Estimates, from a fitted model

# ML-estimated microhardness [HV]; ML-estimated atomic volume [Å³]; ML-estimated point of fusion [K]; ML-estimated heat of formation [eV/atom]
Hf0.69Zr0.31B2: 2043 9.95 3567 -1.1
Na4HgSe3: 78 26.2 1046 -1.0
Mg4Fe7: 472 14.58 1310 0.01
Ni0.96Sn0.04: 169 11.18 1620 -0.03
SrTlFeI5: 77 39.3 752 -1.0
NaAlSi2Se6: 300 25.3 955 -0.9
Ru0.8633Al0.0267Os0.08Ir0.03As2 (Pnnm, no. 58): 983 16.63 1503 -0.38
Y2Se3: 281 27.8 1883 -2.1
Eu0.98Pr0.02: 19.3 48.2 1068 -0.07
ZrTaTi: 298 19.69 1849 -0.04
GaLu: 383 22.4 1613 -0.67
In3Te2 (R32, no. 155): 134 30.9 770 -0.30
MnRuC: 959 10.77 1679 -0.01
As2CoFe2: 603 13.32 1224 -0.23
Li2HgSiTe4: 154 29.2 871 -0.53
CrTeFeCo0.7Mn0.3Ni: 382 14.63 1224 -0.18
TiGe: 856 16.14 1821 -0.68
Zr1.51Sn1.49Ni2 (P42/mnm, no. 136): 855 17.02 1654 -0.64
ZrTl8C7: 341 18.85 976 0.76
Cr2MgSi: 696 13.94 1511 -0.15
Mn10In3: 408 15.65 1314 -0.03
Cr2GeN: 408 11.40 1560 -0.40
K0.43Bi1.57O3: 355 16.77 1142 -1.2
Li8Sb4Sn: 240 21.5 1029 -0.57